Neural-network predictions for real and hypothetical materials (not calculations):

Q: What does ML-r2SCAN+rVV10 give for Ge2Se2S (R-3m, #166)?
A: The v_m is 2.06 km s⁻¹.

Task: estimate the ML-DFT (r2SCAN) result for Th2TiZrP4 (P2/m, #10).
Answer: v_m 3.37 km s⁻¹

Q: What does ML-DFT (r2SCAN) give for HfIrMgAl (F-43m, #216)?
A: The v_m is 2.78 km s⁻¹.

Task: estimate the ML-DFT (r2SCAN) result for HfCr6Bi6 (P6/mmm).
Answer: v_m 2.01 km s⁻¹

Q: What does ML-DFT (r2SCAN) give for Y2TiCu4Ge2Si2 (Immm, #71)?
A: The v_m is 3.92 km s⁻¹.

Task: estimate the ML-DFT (r2SCAN) result for AlSiAs (P3m1, #156).
Answer: v_m 4.39 km s⁻¹

Q: What does ML-r2SCAN+rVV10 give for Sr3AsP2 (P-62m)?
A: The v_m is 3.03 km s⁻¹.

Task: estimate the ML-DFT (r2SCAN) result for Sc11ZnCr2Pt9 (I4/m).
Answer: v_m 2.43 km s⁻¹

Q: What does ML-r2SCAN+rVV10 give for CaLa6Se8 (R3m)?
A: The v_m is 2.62 km s⁻¹.

Q: What does ML-DFT (r2SCAN) give for Nb2V3Cr2B10 (P3m1, #156)?
A: The v_m is 6.71 km s⁻¹.

Q: What does ML-DFT (r2SCAN) give for Hf2TaO2 (C2/c, #15)?
A: The v_m is 3.14 km s⁻¹.

Q: What does ML-DFT (r2SCAN) give for CoPt3Ge4 (Pm, #6)?
A: The v_m is 2.67 km s⁻¹.

Task: estimate the ML-DFT (r2SCAN) result for Ca2SiSe4 (Pnma, #62).
Answer: v_m 2.42 km s⁻¹

Q: What does ML-DFT (r2SCAN) give for Al3Tl3TeSe3S2 (R3m, #160)?
A: The v_m is 1.68 km s⁻¹.

Task: estimate the ML-r2SCAN+rVV10 result for In4SnTe7 (Pmn2_1, #31).
Answer: v_m 1.39 km s⁻¹

Task: estimate the ML-DFT (r2SCAN) result for Sc3IrO6 (Ia-3).
Answer: v_m 3.86 km s⁻¹

Q: What does ML-DFT (r2SCAN) give for Rh4CuAl5 (P4/mmm)?
A: The v_m is 4.12 km s⁻¹.

Q: What does ML-DFT (r2SCAN) give for Ta11Ru (Immm, #71)?
A: The v_m is 2.31 km s⁻¹.

Q: What does ML-DFT (r2SCAN) give for MgNb12PbSi4C6 (P-6, #174)?
A: The v_m is 4.01 km s⁻¹.

Q: What does ML-DFT (r2SCAN) give for MnCrOs2 (Pmn2_1, #31)?
A: The v_m is 3.30 km s⁻¹.

Q: What does ML-r2SCAN+rVV10 give for PoF4 (P2_12_12_1, #19)?
A: The v_m is 1.92 km s⁻¹.

Q: What does ML-DFT (r2SCAN) give for NdFe6P4 (P-6m2, #187)?
A: The v_m is 3.85 km s⁻¹.

Task: estimate the ML-DFT (r2SCAN) result for BaIr4Sn6 (I-42m).
Answer: v_m 2.62 km s⁻¹

Task: estimate the ML-DFT (r2SCAN) result for Sr3Sn2O7 (I4/mmm, #139).
Answer: v_m 4.09 km s⁻¹